Machine-learning estimates, not calculations

| Crystal | Space group | Case | Functional | Remark | Result |
|---|---|---|---|---|---|
| AlAs | F-43m | -2 state of mobile interstitial Si, zinc-blende | estimated HSE06 | - | migration barrier 1.08 eV |
| monoclinic ZrO2 | - | 1NN complex of a single W atom replacing Zr with interstitial Ni | estimated HSE06 | - | energy released by the reaction W_Zr(+1) + Ni_i(+1) → W_Zr–Ni_i(+2) 0.26 eV |
| alpha-quartz SiO2 | P3_221, #154 | Cu at an interstitial site next to vanadium at an interstitial site | ML-HSE06 hybrid DFT | shallow levels aren't counted | triple donor level (3+/2+) above E_v 2.45 eV |
| Al2O3 | C2/m | P interstitial, q = +1, θ-phase | surrogate HSE06 | - | kinetic barrier to long-range diffusion 0.7 eV |